Estimated by a model fitted to DFT

formula  symmetry  system  theory  remark  E(+1/0) - E_VBM [eV]
monoclinic zirconium dioxide  P2₁/c, #14  defect pair of barium at the zirconium position and tin at the zirconium position  ML-estimated HSE06 hybrid DFT  shallow levels aren't counted  0.65